rhombohedral F6NaO13Sb9Ti in R-3m, at T = 300 K by ML-DFT (r2SCAN) => lattice contribution to thermal conductivity in the isotopically pure limit 1.15 W/(m K)
monoclinic Li4O6RhTi(401) surface in C2 by ML-DFT (r2SCAN) => r2SCAN Ead(NH2) -0.15 eV
Hf0.44Al0.34Si0.22O1.569N0.174 glass by ML-r2SCAN with HSE06's shift (remark: a learned potential made the glass; this method failed a lab check) => predicted optical gap E_opt from Tauc extrapolation 4.91 eV
BaIr2In3 in Cmcm, (100) surface by ML-r2SCAN+rVV10 => work function Φ 2.81 eV